{"compound": "MgS/InAlAs (43.75% In) heterostructure on a (001) In₀.₂₅Ga₀.₇₅As substrate", "method": "ML-HSE06+SOC", "remark": "this method failed a lab check", "conduction band offset (In₀.₄₃₇₅Al₀.₅₆₂₅As relative to MgS) [eV]": -0.36}
{"compound": "In0.125Al0.375Ga0.5As0.5625P0.4375/Al0.5Ga0.5As0.8125Sb0.1875 on In0.6875Al0.3125As(001)", "method": "ML-HSE06+SOC", "remark": "this method failed a lab check", "conduction band offset (Al₀.₅Ga₀.₅As₀.₈₁₂₅Sb₀.₁₈₇₅ relative to In₀.₁₂₅Al₀.₃₇₅Ga₀.₅As₀.₅₆₂₅P₀.₄₃₇₅) [eV]": 0.10}